Machine-learning estimates, not calculations

{"formula": "SiC", "sg": "P63mc", "case": "interstitial vanadium diffusion, 4H, singly positive", "xc": "ML-estimated r2SCAN", "migration barrier [eV]": 2.84}